Estimates, from a fitted model

Columns: ML-estimated highest phonon frequency [cm⁻¹]; ML-estimated Debye temperature [K]; ML-estimated hardness [GPa]; ML-estimated formation enthalpy [eV/atom]
TiBaN2, 796, 381, 7.5, -1.48
Yb0.3Ba0.7Fe4Sb12, 251, 288, 4.28, -0.21
Y2XeF8, 597, 297, 3.29, -3.41
K2N3I, 1574, 203, 0.72, -0.56
PrWC2, 878, 373, 12.9, -0.34
CuGe, 251, 330, 3.81, 0.00
Yb2AlN2 (P4/mbm), 622, 366, 9.0, -1.40
C6Co8K26Mn3Rh2S6, 780, 209, 1.67, -0.36
NiH6Br4O6, 2490, 215, 1.22, -0.56
TlO2, 635, 264, 4.05, -0.57
CdF3, 490, 247, 1.50, -1.91
Au0.7Nb0.3NiS2O8, 1283, 324, 5.1, -1.43
CrSO4, 1191, 527, 8.3, -1.83
MnGe3H3N3O5, 1931, 400, 4.93, -1.10
Zn2SrSe3, 237, 247, 1.59, -1.32
In2Al2Mg9Te9Se18, 355, 214, 1.96, -0.80
YbSr3B3O9, 1284, 437, 8.4, -3.27
RbKF3, 355, 217, 0.87, -2.51
Fe2ZrO4, 701, 444, 6.9, -2.40
AlCrFeF9, 724, 461, 5.3, -3.08
Cd3W2Cl6O24, 1115, 231, 1.80, -0.56
Mn0.62Fe0.38CO3, 1449, 504, 3.10, -1.70
Ba0.92Sr0.08Cl2, 192, 211, 0.57, -2.96
K2MnH9, 1955, 347, 1.37, -0.12
YRb3I6, 160, 108, 0.498, -1.69
Pd3Ag2Se2, 231, 187, 1.46, -0.21
EuAsS3 (P21/c), 380, 237, 1.74, -1.16
Pb2CuBr, 146, 127, 1.01, -0.30
Sr3Se4O11, 827, 306, 2.33, -1.96
Tb0.81La0.19RuIn5, 205, 237, 2.14, -0.39
S2Pb, 471, 206, 1.59, -0.36
WZnNi2O6, 810, 444, 8.2, -1.75